compound	symmetry	method	m*_pol (electron) [mₑ]
BiP3O6	P31c	ML-r2SCAN+rVV10 and r2SCAN	2.61
Zn2BiTaN4	Pmn2_1	ML-r2SCAN meta-GGA	0.92
RbBeAsO4	Pna2_1	ML-r2SCAN meta-GGA	0.99
Zn2InNbN4	Pmn2_1	ML-r2SCAN meta-GGA	0.53